ML-r2SCAN predicts that AgAs3O9 (space group C2221, orthorhombic) has a bulk elastic modulus of 81 GPa. ML-r²SCAN with HSE06's shift predicts that amorphous Pb62Bi21La10Ga7 oxide (remark: a learned potential made the glass; this method failed a lab check) has an estimated optical gap E_opt from Tauc extrapolation of 2.70 eV. ML-r2SCAN gives ZnCu2Pt2WO10 (space group Cm, monoclinic) an α_V/3 at room temperature of 5.6 ×10⁻⁶ K⁻¹. ML-r²SCAN+rVV10 gives TlNbOI4 (space group P-1, triclinic) a bulk elastic modulus of 18.6 GPa. ML-r²SCAN+rVV10 predicts that ZrH2 (101) (I4/mmm) on top of BaSrTi2O6 (110) (I4mm) [perovskite (100)] (remark: this method failed a lab check) has a work of separation per unit area of 1.76 J/m2. ML-r2SCAN predicts that HfNb5Mo6 (space group P-3m1, trigonal) has an estimated E_g of 0.00 eV. ML-r²SCAN+rVV10 gives RbTl3Cl4 (space group Cmmm) a m_e* of 0.43 m0. ML-r²SCAN+rVV10 gives non-crystalline strontium germanium oxynitride (Ge/(Sr+Ge) = 0.3, N/(N+O) = 0.05) (remark: a learned potential made the glass) a formation energy of -2.67 eV/atom. ML-r2SCAN predicts that Mg2Au8Ge (space group Immm) has a G of 21.7 GPa. ML-r²SCAN+rVV10 predicts that the (010) IrOsAsTeSeS surface (space group Pca21, orthorhombic) has a γ_surf of 1.35 J/m2. ML-r²SCAN+rVV10 gives non-crystalline silicon aluminum oxynitride (Al/(Si+Al) = 0.34, N/(N+O) = 0.5) (remark: a learned potential made the glass) a mass density (ρ) of 2.90 g/cc. ML-r2SCAN predicts that Tl2S3 (space group P63mc, hexagonal) has a G of 8.8 GPa. ML-HSE06+SOC gives the In0.375Al0.5625Ga0.0625As/Al0.5625In0.4375As interface on a (001) InP substrate (remark: this method failed a lab check) a conduction band offset (second layer relative to the first layer) of 0.01 eV. ML-r2SCAN gives La12OCl34 (space group Pm, monoclinic) a hole effective mass m_h* of 6.4 m0. ML-r2SCAN gives Y3Zn4Cu8Si4S12N (space group P21/c, monoclinic) a formation energy from the elements of -0.89 eV/atom. ML-r²SCAN with HSE06 band edges gives substitutional N on the S site (N(S)) in CuGa2AsS2 (space group I-4m2, tetragonal) (remark: further charges may be stable) a (−1/0) defect level above the top of the valence band of 0.48 eV. ML-r²SCAN+rVV10 predicts that AlCd2AgTeSeS2 (space group P-1, triclinic) has a Tr(κ_L)/3 of the isotopically pure material at room temperature (BTE, r2SCAN functional) of 1.00 W/mK. ML-r²SCAN+rVV10 with HSE06 band edges predicts that Ir on In's site in Ag2In2Te3S (space group C2) (remark: further charges may be stable) has a (−1/0) defect level above the top of the valence band of 0.74 eV. ML-r²SCAN+rVV10 gives PrScO3 (101) (Pnma) on top of TaON (111) (P21/c) (remark: this method failed a lab check) a work of separation per unit area of 2.08 J/m2. ML-r2SCAN gives GaPOSe3 (space group P1, triclinic) a hole effective mass m_h* of 1.07 m0. ML-r2SCAN gives InZrN (space group Pnma, orthorhombic) a formation energy from the elements of -1.15 eV/atom. ML-r²SCAN+rVV10 gives Cs2CeY3PtSe8 (space group P-31m) (remark: without LO-TO splitting) an ω_max(Γ) of 218 1/cm. ML-r2SCAN predicts that the Al_Ge–Ge_Al double antisite in Al2GeO5 (space group Cmcm, orthorhombic) (charge: 0) has a formation energy of a close antisite pair of 0.35 eV. ML-r²SCAN+rVV10 gives the (120) surface of BaCa3Pt (space group Pmn21) a γ_surf of 0.53 J/m2. ML-r2SCAN predicts that FeNi4Pt7 (space group P-6, hexagonal) has a plasma energy ħω_p of 4.87 eV. ML-r2SCAN predicts that Mg3Sc2Si3O12 (space group Ia-3d) has an estimated E_g of 5.28 eV. ML-HSE06 gives non-crystalline silicon titanium oxynitride (Ti/(Si+Ti) = 0.16, N/(N+O) = 0.22) (remark: a learned potential made the glass) an estimated gap with tail states of 3.26 eV. ML-HSE06 gives GdVO4 (space group I41/amd) an electronic part of the relative permittivity (ε_el) of 3.82. ML-r2SCAN gives La5Si2B8 (space group P4/mbm) a G of 69 GPa. ML-r2SCAN gives amorphous H27N26B32Si15 at 2.261 g/cm³ (remark: a learned potential made the glass) a low-frequency dielectric constant of 8.6. ML-r²SCAN+rVV10 with HSE06 band edges gives ScAlO3 (100) (Pnma) contacted by TbHg (110) (Pm-3m) (remark: this method failed a lab check; 4f levels left out) a barrier height Φ_Bn of 1.79 eV. ML-r²SCAN+rVV10 predicts that RuP2 (010) (Pnnm) on top of Rb2PtC2 (11-20) (P-3m1) (remark: this method failed a lab check) has a work of separation per unit area of 0.79 J/m2.